Crystal; Symmetry; Theory; Remark; Result
tetragonal Mg4Cd3Se2S5; No. 119; ML-HSEsol; -; predicted bandgap 2.84 eV
amorphous Zr48Al20Ti17Ga15 oxide; -; ML-r²SCAN+rVV10; a learned potential made the glass; Young's modulus (Y) 135 GPa
Zn0.625Mg0.375S0.5625Se0.4375/AlAs0.375P0.625 heterostructure, coherently strained to (001)-oriented InP; -; ML-HSE06 + SOC; this method failed a lab check; CBO (AlAs0.375P0.625 relative to Zn0.625Mg0.375S0.5625Se0.4375) -0.29 eV
Sr4InCrO8; Cmmm; ML-r2SCAN; -; modulus of rigidity (G) 61 GPa
Nb2O5(111) covered by Au(001); -; ML-r²SCAN+rVV10 with HSE06 band edges; -; φBn 0.85 eV
amorphous Al16.7Si14.9Ta3.9O64.5; -; ML-r²SCAN with HSE06's shift; "a learned potential made the glass; this method failed a lab check"; predicted optical band gap (Tauc) 5.46 eV
tetragonal Rb2LiLuF6; No. 87; ML-HSE06; -; static k value 9.5
tetragonal InNiC4; No. 141; ML-r2SCAN; -; modulus of rigidity (G) 50 GPa